Compound & Space group & Functional & Elastic constant (C13) [GPa] \\
\hline
Ba$_{7}$Sb$_{4}$O & C2/m & ML-r2SCAN+rVV10 & 17 \\
BeF$_{2}$ & Pbca & ML-r2SCAN meta-GGA & 12 \\
Cd$_{2}$(HF$_{2}$)(TaF$_{6}$)F$_{2}$ & P-1 & ML-r2SCAN+rVV10 & 24 \\
GaMg2InSe4 & Cm & ML-r2SCAN+rVV10 & 24 \\